Surrogate-model predictions

With ML-r2SCAN+rVV10, we obtain for a tetragonal PdHg (101)/rhombohedral Sr2NBr (10-11) stack (remark: this method failed a lab check: work of separation) a work of interfacial separation of 0.74 J m⁻².
Calculations on a TaN (11-20) (P-6m2)/tetragonal CoPt (101) stack with ML-r2SCAN+rVV10 yield a work of interfacial separation of 3.3 J m⁻².
Calculations on a cubic TiN (100)/orthorhombic Sr3P4 (100) stack with ML-r2SCAN+rVV10 (remark: this method failed a lab check: work of separation) yield a work of interfacial separation of 0.78 J m⁻².
With ML-r2SCAN+rVV10, we obtain for a hexagonal YCu5 (0001)/cubic Na (111) stack a work of interfacial separation of 1.36 J m⁻².
With ML-r2SCAN+rVV10, we obtain for a tetragonal V8N (100)/tetragonal BiOBr (001) stack (remark: this method failed a lab check: work of separation) a work of interfacial separation of 1.44 J m⁻².
Calculations on a hexagonal YSi2 (10-11)/orthorhombic Ca3VN3 (001) stack with ML-r2SCAN+rVV10 (remark: this method failed a lab check: work of separation) yield a work of interfacial separation of 1.42 J m⁻².
Calculations on a cubic TaN (100)/tetragonal CoSn2 (101) stack with ML-r2SCAN+rVV10 yield a work of interfacial separation of 1.73 J m⁻².
With ML-r2SCAN+rVV10, we obtain for an Al3Sc (111)/KBr (001) (rock salt type) stack (remark: this method failed a lab check: a work of adhesion's change between two substrates) a work of separation (WoS) of 0.35 J m⁻².
With ML-r2SCAN+rVV10, we obtain for a cubic CsCl (110)/orthorhombic CdP2 (100) stack a work of interfacial separation of 0.33 J m⁻².
Calculations on a tetragonal Sn (100)/hexagonal Zr (0001) stack with ML-r2SCAN+rVV10 yield a work of interfacial separation of 3.19 J m⁻².
With ML-r2SCAN+rVV10, we obtain for a cubic Ca (110)/hexagonal MoS2 (0001) stack (remark: this method failed a lab check: work of separation) a work of interfacial separation of 1.27 J m⁻².
Calculations on a hexagonal MoN (11-20)/orthorhombic BiGaO3 (010) stack with ML-r2SCAN+rVV10 (remark: this method failed a lab check: work of separation) yield a work of interfacial separation of 1.47 J m⁻².
Calculations on a cubic Cs (100)/rhombohedral NaRhO2 (10-14) stack with ML-r2SCAN+rVV10 (remark: this method failed a lab check: work of separation) yield a work of interfacial separation of 0.63 J m⁻².
Calculations on a cubic CoSi2 (111)/cubic AuZn (100) stack with ML-r2SCAN+rVV10 yield a work of interfacial separation of 2.54 J m⁻².
With ML-r2SCAN+rVV10, we obtain for a cubic CoGa (110)/monoclinic TaAs2 (10-1) stack a work of interfacial separation of 1.63 J m⁻².
With ML-r2SCAN+rVV10, we obtain for a rhombohedral LaCuO2 (01-12)/hexagonal InN (11-20) stack a work of interfacial separation of 1.03 J m⁻².
With ML-r2SCAN+rVV10, we obtain for a cubic ScNi2 (100)/cubic MgO (100) stack (remark: this method failed a lab check: work of separation) a work of interfacial separation of 1.09 J m⁻².
Calculations on a Sr (111)/MgWO4 (010) (wolframite type) stack with ML-r2SCAN+rVV10 (remark: this method failed a lab check: a work of adhesion's change between two substrates) yield a work of separation (WoS) of 1.16 J m⁻².
With ML-r2SCAN+rVV10, we obtain for a cubic CoAl2O4 (110)/cubic Rb2S (110) stack a work of interfacial separation of 1.14 J m⁻².
With ML-r2SCAN+rVV10, we obtain for I-42d AgAlS2(101) on Pmn21 Cu3PSe4(010) a work of interfacial separation of 0.38 J m⁻².
Calculations on a cubic PdAs2 (111)/trigonal Sc2C (0001) stack with ML-r2SCAN+rVV10 yield a work of interfacial separation of 3.24 J m⁻².
With ML-r2SCAN+rVV10, we obtain for a tetragonal TiAl (001)/W (111) (Im-3m) stack a work of interfacial separation of 4.91 J m⁻².
With ML-r2SCAN+rVV10, we obtain for a hexagonal Be (0001)/hexagonal Zr3Al3C5 (0001) stack a work of interfacial separation of 2.63 J m⁻².
Calculations on a cubic V3Ge (100)/rhombohedral LiRhO2 (10-14) stack with ML-r2SCAN+rVV10 (remark: this method failed a lab check: work of separation) yield a work of interfacial separation of 3.3 J m⁻².